compound, symmetry, theory, speed of sound (transverse waves) [km s⁻¹]
ScMgCd14, P4/mmm, ML-DFT-r2SCAN, 1.37